Compound, Theory, Remark, n-type SBH [eV]
ScB2 on InAlP2(001), ML-r2SCAN with HSE06 band edges, this method failed a lab check, 0.93